Values estimated by a neural network for materials that may not exist.

Task: estimate the ML-r²SCAN+rVV10 result for a film of hexagonal AlB₂(10-11) on cuprite Cu₂O(110) (remark: this method failed a lab check).
Answer: ideal work of separation (W_sep) 2.12 J/m²

Q: What does ML-r²SCAN+rVV10 give for a film of rhombohedral LiCoO₂(10-14) on orthorhombic W₂C(101) (remark: this method failed a lab check)?
A: The ideal work of separation (W_sep) is 3.28 J/m².

Q: What does ML-r²SCAN+rVV10 give for a film of AlB2-type YbSi₂(11-21) on vacancy-ordered double perovskite Cs₂ZrCl₆(110) (remark: this method failed a lab check)?
A: The ideal work of separation (W_sep) is 0.35 J/m².

Task: estimate the ML-r²SCAN+rVV10 result for a film of cubic PbS(110) on hexagonal BeO(11-20) (remark: this method failed a lab check).
Answer: ideal work of separation (W_sep) 0.38 J/m²

Q: What does ML-r²SCAN+rVV10 give for a film of FeB-type ZrGe(001) on hexagonal V₂AlC(0001) (remark: this method failed a lab check)?
A: The ideal work of separation (W_sep) is 3.62 J/m².

Task: estimate the ML-r²SCAN+rVV10 result for a film of orthorhombic Cu₂GeTe₃(121) on monoclinic Ga₄GeO₈(20-1) (remark: this method failed a lab check).
Answer: ideal work of separation (W_sep) 0.42 J/m²

Q: What does ML-r²SCAN+rVV10 give for a film of cubic KCl(100) on orthorhombic InS(101) (remark: this method failed a lab check)?
A: The ideal work of separation (W_sep) is 0.32 J/m².

Task: estimate the ML-r²SCAN+rVV10 result for a film of trigonal Ta₂C(0001) on perovskite YScO₃(001) (remark: this method failed a lab check).
Answer: ideal work of separation (W_sep) 2.48 J/m²